Surrogate-model predictions

| Crystal | Symmetry | System | Functional | Result |
|---|---|---|---|---|
| Si3N4 | - | Cd in interstitial configuration in charge state +2, β-phase | ML-estimated r2SCAN | diffusion barrier 0.08 eV |
| In2O3 | - | As on the In site paired with a In vacancy, q = -1, bixbyite | ML-estimated r2SCAN | diffusion barrier 2.66 eV |
| cuprite Cu2O | - | interstitial Pt atoms with charge +2 | ML-predicted HSE06 | hopping barrier for long-range diffusion 1.13 eV |
| TiO2 | P42/mnm | interstitial Si atoms in the +2 charge state, rutile | ML-r2SCAN | energy barrier for diffusion (excluding formation) 1.12 eV |
| SiO2 | - | P_O + V_O complex [+1], α-quartz | ML-estimated r2SCAN | migration energy 4.02 eV |
| rhombohedral LiTaO3 | - | interstitial Cd atom in the +2 charge state | ML-predicted r2SCAN | migration barrier 1.55 eV |
| bulk 2H-WSe2 | - | Sb in interstitial configuration with charge -1 | estimated r2SCAN | migration enthalpy 1.22 eV |
| AlAs | F-43m | migration of interstitial B, zinc-blende, charge +3 | surrogate r2SCAN | energy barrier for diffusion (excluding formation) 0.75 eV |
| bulk 2H-MoS2 | - | Cu on interstitial sites with charge +2 | ML-estimated r2SCAN | rate-limiting migration barrier 0.69 eV |
| CaF2 | - | interstitial Ge atoms carrying total charge 0, fluorite-type | ML-estimated r2SCAN | kinetic barrier to long-range diffusion 0.76 eV |
| BeO | - | Ge interstitial in charge state 0, wurtzite | surrogate r2SCAN | migration barrier 0.99 eV |
| SnO | P4/nmm | As migration by the interstitial mechanism, tetragonal, charge +3 | ML-predicted r2SCAN | migration enthalpy 1.26 eV |
| zinc-blende GaP | - | Hf in interstitial configuration [+2] | ML-r2SCAN | diffusion barrier 1.55 eV |
| polar orthorhombic HfO2 | - | N_O bound to a nearest-neighbour O vacancy [+1] | estimated r2SCAN | long-range migration barrier 1.41 eV |
| hcp Ru | - | As substituting Ru and migrating via a Ru vacancy | ML-estimated r2SCAN | kinetic barrier to long-range diffusion 1.98 eV |
| rutile GeO2 | - | diffusing Br interstitials with charge -1 | ML-r2SCAN | migration barrier 0.54 eV |
| C | - | diffusing Cu interstitials with charge -1, diamond-cubic | surrogate r2SCAN | diffusion barrier 1.5 eV |
| fcc Ni | - | C(Ni) diffusing via V(Ni) | ML-r2SCAN | migration barrier 1.17 eV |
| GaAs | - | interstitially diffusing S carrying total charge +2, zinc-blende | surrogate r2SCAN | energy barrier for diffusion (excluding formation) 1.25 eV |
| WS2 | P63/mmc | lithium migration by the interstitial mechanism, bulk 2H, charge +1 | estimated r2SCAN | migration barrier 0.65 eV |
| Sc2O3 | - | Cu interstitial with charge +2, bixbyite | estimated r2SCAN | energy barrier for diffusion (excluding formation) 1.14 eV |
| HfSiO4 | I41/amd | migration of interstitial Ti, zircon-type, charge +1 | surrogate r2SCAN | rate-limiting migration barrier 0.69 eV |
| AlN | P63mc | mobile interstitial As carrying total charge +1, wurtzite | surrogate r2SCAN | long-range migration barrier 1.13 eV |
| SnO2 | P42/mnm | interstitial Sb atoms, q = +1, rutile | surrogate HSE06 | long-range migration barrier 0.73 eV |
| zinc-blende InP | - | I_int^-1 | surrogate r2SCAN | migration enthalpy 0.91 eV |
| Si | Fd-3m | 0 state of the Sb_Si-V_Si pair, diamond-cubic | ML-predicted HSE06 | migration barrier 1.32 eV |
| rock-salt TiN | - | Al_N–V_N pair | estimated r2SCAN | migration barrier 4.5 eV |
| ZnSe | - | +4 state of Mo atom at an interstitial site, zinc-blende | ML-predicted r2SCAN | long-range migration barrier 1.55 eV |
| ZnO | P63mc | boron migration by the interstitial mechanism, wurtzite, charge -1 | ML-estimated r2SCAN | activation energy for migration 1.3 eV |
| SiC | P63mc | vacancy-mediated gold diffusion, 4H, on Si's site, paired with a vacancy of Si, charge 0 | ML-estimated HSE06 | diffusion barrier 4.12 eV |
| MgO | Fm-3m | interstitial Na diffusion, rock-salt, charge +1 | estimated r2SCAN | long-range migration barrier 1.09 eV |
| ZrO2 | - | Sb atom at an interstitial site, q = +1, monoclinic | ML-HSE06 | diffusion barrier 2.26 eV |